Rough figures, taken from calculations and perturbed at random.

[approximate DFT-r2SCAN] The migration energy along [0 0 1] for C migration by the interstitial mechanism in Ru (P63/mmc, hcp) is 1.75 eV.
The approximate DFT-r2SCAN number for the relative energy (As site in bulk-like AlAs vs. main interface site) of C in place of As at the interface of AlAs on GaAs(001) (1.56×10¹⁴ per cm²) is 0.1 eV.
Density functional theory with approximate DFT-HSE06 puts the E$_{seg}$ (relative to bulk In$_{0.25}$Ga$_{0.75}$N) for interfacial Mn occupying Ga or In lattice sites in the In$_{0.25}$Ga$_{0.75}$N/GaN(0001) heterostructure (areal density 2.85 × 10¹⁴ cm⁻²) (remark: a nearly equal site gives another shift) at 0.12 eV.
Q: What is the approximate DFT-HSE06 relative energy (P site in bulk-like InP vs. main interface site) for C in place of As or P at the interface of In0.5Ga0.5As on InP(001) (1.43×10¹⁴ per cm²)? A: about 0.31 eV.
Within approximate DFT-HSE06, the E$_b$ (neutral pair from neutral constituents, energy released on pairing) for a Sr substitutional on Hf neighboring a Zr substitutional on Hf in orthorhombic HfO$_2$ (Pca2$_1$) comes to -0.3 eV.
This section concerns diffusion of the C$_{\mathrm{O}}$-V$_{\mathrm{O}}$ complex in monoclinic ZrO$_2$ (P2$_1$/c, charge state 0), whose highest transition state energy for dopant hopping in approximate DFT-r2SCAN is 2.61 eV.
The short answer is that the approximate r2SCAN+rVV10 with HSE06 band edges E$_c$(film) - E$_c$(substrate) for the tetragonal InGaP2 (100) [zincblende (110)]/cubic thallium hexachloroplatinate (110) heterojunction is 0.28 eV.
Approximate DFT-r2SCAN | Zn in place of Ge or Si at the interface of Ge on Si(110) (1.59×10¹⁴ per cm²) | dopant segregation energy (interface minus Si bulk) | -0.90 eV
System: As on Ge's site next to a vacancy of Ge in rutile GeO2 (P42/mnm) (remark: the host may rearrange around As_Ge–v_Ge(0); As_Ge–v_Ge can rearrange into a lower defect); functional: approximate DFT-HSE06; metastable (0/1-) level's depth below the conduction band minimum: about 2.19 eV.
If approximate DFT-r2SCAN is used for phosphorus in ruthenium at 600 K, the resulting E$_{seg}$,min is -1.81 eV.
